Surrogate-model predictions

| Compound | Theory | Remark | Result |
|---|---|---|---|
| I4/mmm VNi$_{3}$ (001) deposited on P6$_{3}$mc CdS (11$\bar{2}$0) | estimated r²SCAN+rVV10 | this method failed a lab check: work of separation | work of separation per unit area 2.33 J/m^2 |
| P21/c Pd7Se2(001) on I4/mmm Pt2Si(112) | estimated r²SCAN+rVV10 | - | work of separation per unit area 2.86 J/m^2 |
| Fm$\bar{3}$m PtSn$_{2}$ (110) deposited on P$\bar{6}$2m Pt$_{2}$Ge (10$\bar{1}$1) | estimated r²SCAN+rVV10 | - | work of separation per unit area 2.23 J/m^2 |
| NiAl (110)/SiC (10$\bar{1}$0) (4H structure) | estimated r²SCAN+rVV10 | this method failed its lab check | interface separation energy 2.55 J/m^2 |